We used a machine-learned model to estimate what the named method would give for every value below; these are not calculations or measurements. Some random noise has been added.

ML-predicted r²SCAN puts the segregation energy (dopant energy at the best interface site minus that inside the semiconductor) for one Cr atom in an interstitial position in the interfacial region of GdSi2 (ThSi2 type)/Si(100) (remark: an idealized interface) at -1.7 eV.
ML-predicted r²SCAN puts the best-site segregation energy (interface minus semiconductor interior) for Ru at an interstitial site at the interface between LaSi and SiGe(100) (remark: an idealized interface) at -2.3 eV.
The short answer is that the ML-predicted r²SCAN best-site segregation energy (interface minus semiconductor interior) for an interface between ScGe (CrB type) and Si(100) containing an extra N atom between lattice sites (remark: an idealized interface) is -2.3 eV.
The ML-predicted r²SCAN best-site segregation energy for Zn at an interstitial site at the plane of contact between Re and Si(100) (remark: an idealized interface) is about -1.8 eV.
For the interfacial segregation energy (energy at the preferred interface site, taking the semiconductor interior as zero) of the Mg-on-Ge substitution at the Ge(110) face beneath a layer of LaSi (remark: an idealized interface), ML-predicted r²SCAN yields -1.2 eV.
Question: For Os on Ge(100) with N at a site normally held by Ge at the interface (remark: an idealized interface), what is the interfacial segregation energy (energy at the preferred interface site, taking the semiconductor interior as zero) in ML-predicted r²SCAN? Answer: about -2.2 eV.
For reference, the ML-predicted r²SCAN bulk-to-interface segregation energy for substitutional S at the boundary between Ge(100) and a film of ScPd (remark: an idealized interface) is about -3.8 eV.
Note that the ML-predicted r²SCAN bulk-to-interface transfer energy (dopant energy at the best interface site minus that in the semiconductor) for a single As atom replacing Si at the interface of Si(100) with an overlayer of Ba (remark: an idealized interface) is -1.1 eV.
For a system consisting of a single Na interstitial at the Si(110) face beneath a layer of CaSi (remark: an idealized interface), the ML-predicted r²SCAN interfacial segregation energy is -0.33 eV.
Next is substitutional B at the interface that Si(111) forms with K (remark: an idealized interface), where ML-predicted r²SCAN puts the dopant segregation energy (positive if the dopant prefers the semiconductor interior to every interface site) at -0.41 eV.
The ML-predicted r²SCAN prediction for the minimum segregation energy (interface minus semiconductor interior, at the most favourable site) of Fe at an interstitial site at the interface of SiGe(110) with an overlayer of TiSi2 (remark: an idealized interface) is about -2.38 eV.
Next is an interstitial H atom at the interface of SiGe(100) with an overlayer of amorphous La0.6Sc0.4O1.5 (remark: an idealized interface; a learned potential made the glass), where ML-predicted r²SCAN puts the segregation energy (best interface site versus semiconductor bulk, negative values favour pile-up) at about -0.34 eV.
The table lists the ML-predicted r²SCAN bulk-to-interface transfer energy (dopant energy at the best interface site minus that in the semiconductor) for As at a site normally held by Si at an interface site in the Ru/Si(110) stack (remark: an idealized interface) as -1.2 eV.
We report the ML-predicted r²SCAN dopant segregation energy for Sb at a site normally held by Si at the interface of SiGe(110) with an overlayer of ZrSi2 (remark: an idealized interface) as -1.6 eV.
For the Hf interstitial at an interface site in the amorphous Ca0.8Ge0.2O1.2/SiGe(100) stack (remark: an idealized interface; a learned potential made the glass), we find the ML-predicted r²SCAN interfacial segregation energy to be about -3.69 eV.
Method: ML-predicted r²SCAN; property: segregation energy per dopant atom; structure: Ta2AlC on Si(100) with substitutional Zn on the Si site at the interface (remark: an idealized interface); value: about -1.99 eV.
Note that the ML-predicted r²SCAN interfacial dopant segregation energy for interstitial Cu at the Pt3Ga (relaxed from COD 1523390)/Si(100) interface (remark: an idealized interface) is about -1.7 eV.
Checked the ML-predicted r²SCAN energy of segregation (dopant at the optimal interface site minus dopant in the semiconductor) for an extra Ta atom between lattice sites at the Si(110) face beneath a layer of Hf2Cu (remark: an idealized interface) and got -2.1 eV.
